Surrogate-model predictions for materials that may not exist:

ML-r2SCAN predicts that PtLi2Zn3 (space group P4/mmm) has a reflectance (λ = 650 nm) of 84.5 %.
ML-r2SCAN predicts that GaRh2Ho2 (space group P4/mbm) has a reflectance (λ = 650 nm) of 56.9 %.
ML-r2SCAN gives platinum monogermanide (space group P213) a reflectance (λ = 650 nm) of 56.2 %.
ML-r2SCAN+rVV10 predicts that Zr2GeTe (space group P63/mmc) has a reflectance (λ = 650 nm) of 44.0 %.
ML-r2SCAN predicts that SnBi4Ca (space group P-62m) has a reflectance (λ = 650 nm) of 71.0 %.
ML-r2SCAN predicts that NpZr2LaSr4Se8 (space group P2/m) has a reflectance (λ = 650 nm) of 24.3 %.
ML-r2SCAN gives Zn4RhSr5 (space group P4/mmm) a reflectance (λ = 650 nm) of 59.5 %.
ML-r2SCAN gives YPdCrO (space group P-31m) a reflectance (λ = 650 nm) of 49.5 %.
ML-r2SCAN predicts that HfSc3GeSi7 (space group Pmm2) has a reflectance (λ = 650 nm) of 54.8 %.
ML-r2SCAN predicts that BiTa2C (space group R-3m) has a reflectance (λ = 650 nm) of 60.2 %.
ML-r2SCAN predicts that Au5Pt6In (space group Immm) has a reflectance (λ = 650 nm) of 63.1 %.
ML-r2SCAN predicts that Pd2MgAg (space group Pmmn) has a reflectance (λ = 650 nm) of 62.4 %.
ML-r2SCAN gives SrBHfS3 (space group P21/m) a reflectance (λ = 650 nm) of 20.7 %.
ML-r2SCAN gives AgMg5Ni4 (space group P4/mmm) a reflectance (λ = 650 nm) of 64.2 %.
ML-r2SCAN gives Mg2Sr3Zn2 (space group Cmmm) a reflectance (λ = 650 nm) of 67.8 %.
ML-r2SCAN predicts that Ga3In2Zn3 (space group I4mm) has a reflectance (λ = 650 nm) of 87.8 %.
ML-r2SCAN gives Zn4Ti3Sc2 (space group P21/c) a reflectance (λ = 650 nm) of 55.4 %.
ML-r2SCAN gives ThIr2La2 (space group P-3m1) a reflectance (λ = 650 nm) of 47.9 %.
ML-r2SCAN predicts that Ru2Ir4Mg16Hf (space group Immm) has a reflectance (λ = 650 nm) of 57.9 %.
ML-r2SCAN predicts that ZrMo7 (space group Im-3m) has a reflectance (λ = 650 nm) of 62.3 %.
ML-r2SCAN predicts that Pd3AuAl2 (space group Cmc21) has a reflectance (λ = 650 nm) of 62.7 %.
ML-r2SCAN predicts that La3MgAg2 (space group P4/mmm) has a reflectance (λ = 650 nm) of 57.5 %.
ML-r2SCAN predicts that Hf5P3 (space group P63/mcm) has a reflectance (λ = 650 nm) of 57.4 %.
ML-r2SCAN predicts that AgMoTe2S4 (space group I-42m) has a reflectance (λ = 650 nm) of 40.2 %.